Machine-learning estimates, not calculations

ML-estimated HSE06 predicts that Ca replacing a Hf atom beside Ba in place of one Hf atom in HfO2 in Pca21 (remark: shallow levels aren't counted) has a transition level below conduction band (+1/0) of 5.34 eV.
estimated r2SCAN predicts that interstitial K, q = +1 in zinc-blende InP has a diffusion barrier of 1.21 eV.
surrogate HSE06 predicts that Y in place of one Ti atom next to interstitial Cr in tetragonal SrTiO3 (remark: shallow levels aren't counted) has a thermodynamic charge transition level (+2/+1) from the valence band of 1.62 eV.
ML-r2SCAN gives Ge interstitial carrying total charge 0 in zinc-blende ZnSe a migration energy of 0.66 eV.
ML-HSE06 predicts that substitutional C on the O site next to the Ga_Hf substitutional defect in hafnon, HfSiO4 has a binding energy (positive if they attract) (Fermi level at the valence band's top) of 2.47 eV.
ML-HSE06 gives a complex of a Te_Si substitution and a Co atom at an interstitial site in diamond cubic Si (remark: shallow levels aren't counted) a thermodynamic charge transition level (+2/+1) from the valence band of 0.33 eV.
ML-HSE06 gives the Be_Zr-Sb_Zr complex in monoclinic ZrO2 in P21/c (remark: shallow levels aren't counted) a thermodynamic charge transition level (-1/-3) from the valence band of 3.85 eV.
surrogate HSE06 gives the Li interstitial and a single O vacancy side by side in wurtzite ZnO in P63mc an energy lowering upon pairing, v_O(+2) + Li_i(+1) → v_O–Li_i(+3) of -0.88 eV.